ML-r2SCAN with HSE06 band edges predicts that the 3C-SiC(110)–LaZn5 interface (remark: this method failed a lab check) has an electron barrier of 0.68 eV. ML-r²SCAN predicts that the a-SiO2/a-HfO2 interface with Cs–Ti oxide interlayer (cation ratio 75:25) (remark: a learned potential made the glass; this method failed a lab check; the HfO2 is largely crystalline) has a threshold shift of -1.722 V.